Surrogate-model predictions

## carbon [Fd-3m, #227], substitutional S impurity paired with a substitutional vanadium impurity
ML-estimated HSE06 results
binding energy (positive if they attract) (Fermi level at mid-gap): 2.38 eV

## gallium(III) phosphide, S-on-P substitution paired with a W-on-Ga substitution (S_P–W_Ga)
ML-predicted HSE06 results
binding energy (positive if they attract) (Fermi level at mid-gap): 0.06 eV